Machine-learning estimates, not calculations

formula; symmetry; system; theory; remark; result
HfO2; -; Mg_i in the 0 charge state, polar orthorhombic; ML-estimated r2SCAN; -; migration barrier 1.8 eV
diamond cubic Si; Fd-3m; Ni atom at an interstitial site next to an extra, interstitial Si atom; surrogate HSE06; -; binding energy (positive if they attract) (Fermi level at mid-gap) 0.61 eV
3C-SiC; -; S_C substitution paired with substitutional Sr on the C sublattice; surrogate HSE06; shallow levels aren't counted; transition level above valence band (+1/0) 2.05 eV
GaAs; F-43m; interstitial Cu atoms carrying total charge 0, zinc-blende; surrogate r2SCAN; -; migration barrier 0.29 eV
2H-WSe2; -; N at a Se site beside C at a W site; ML-HSE06; shallow levels aren't counted; thermodynamic charge transition level (-2/-3) from the valence band 1.42 eV
α-quartz SiO2; P3221; K on the Si site paired with a K atom at an interstitial site; ML-HSE06; -; fixed-charge binding energy (q = -2) 3.07 eV
wurtzite GaN; -; extra, interstitial H atom beside substitutional Nb on the Ga sublattice; ML-predicted HSE06; shallow levels aren't counted; +1/0 charge-state transition energy above the VBM 2.57 eV
wurtzite AlN; -; Hf on Al's site next to Sn on Al's site; ML-HSE06; -; binding energy for E_F pinned at mid-gap -0.56 eV
periclase (MgO); -; Nb_Mg-Ni_i pair; ML-predicted HSE06; -; binding energy (positive if they attract) (Nb_Mg(+3) + Ni_i(+1) → Nb_Mg–Ni_i(+4)) -1.43 eV
HfZrO4; Pc; B-on-Zr substitution and a single O atom replacing Zr on neighbouring sites, an ordered alloy; estimated HSE06; shallow levels aren't counted; (+2/+1) level measured from the valence band maximum 0.86 eV
quartz-type GeO2; -; complex of the O vacancy and an extra, interstitial Cr atom; surrogate HSE06; shallow levels aren't counted; (+1/0) level measured from the valence band maximum 4.23 eV
InGaZnO4; P2/m; Mg substituting for Zn paired with substitutional O on the Zn sublattice, an ordered alloy; ML-HSE06; -; binding energy (positive if they attract) (Mg_Zn(0) + O_Zn(-2) → Mg_Zn–O_Zn(-2)) 0.28 eV
TiO2; I41/amd; migration of interstitial Ni, anatase, charge +3; surrogate HSE06; -; kinetic barrier to long-range diffusion 0.92 eV
zinc-blende ZnTe; -; B_Zn with a neighbouring V_Zn in the -1 charge state; ML-predicted HSE06; -; energy barrier for diffusion (excluding formation) 1.95 eV
monoclinic ZrO2; -; complex of a missing oxygen atom and a lithium interstitial; surrogate HSE06; -; fixed-charge binding energy (q = +3) -0.11 eV
wurtzite ZnO; -; Fe interstitial with the La_Zn substitutional defect as its nearest neighbour; ML-estimated HSE06; -; binding energy of the +2 complex -0.48 eV
hexagonal La2O3; P-3m1; Ga_La substitutional defect in the first coordination shell of a single C atom replacing O; ML-estimated HSE06; -; binding energy (Fermi level at the conduction band's bottom) 0.11 eV
HfSiO4; I41/amd; Mg on Hf's site next to Y on Hf's site; ML-HSE06; shallow levels aren't counted; energy of the +1/0 transition above the valence band top 0.21 eV
germanium; -; first-neighbour pair formed by Bi substituting for Ge and one Cu atom in an interstitial position; ML-estimated HSE06; shallow levels aren't counted; E(+2/0) − E_VBM 0.61 eV
Al2O3; C2/m; Sb_Al with a neighbouring V_Al in the -1 charge state, θ-phase; ML-predicted r2SCAN; -; diffusion barrier 3.23 eV